Predictions of a model fitted to DFT for real and hypothetical materials (not calculations):

When ZrZn4CuPd (space group P2/m) is calculated with ML-r²SCAN, the spectral reflectance R(λ) at 450 nm is 50.2 %.